compound	space group	case	theory	remark	result
amorphous La20As15In59Se6	-	-	ML-r2SCAN with HSE06's shift	a learned potential made the glass; this method failed a lab check	predicted optical band gap (Tauc) 1.25 eV
a-GaO1.29N0.14 on a 4H-SiC substrate	-	-	ML-r2SCAN with hybrid band edges	a learned potential made the glass; this method failed a lab check	electron injection barrier -1.13 eV
hexagonal C	P63/mmc	dilute substitutional Ni (NiC)	ML-r2SCAN+rVV10	-	enthalpy of dissolution of the solute from its elemental form 3.67 eV
I41/a CaMoO4(001) on R-3m KHoS2(10-14)	-	-	ML-r2SCAN+rVV10 with HSE06 band edges	4f levels left out	valence band offset of CaMoO4 with respect to KHoS2 -2.92 eV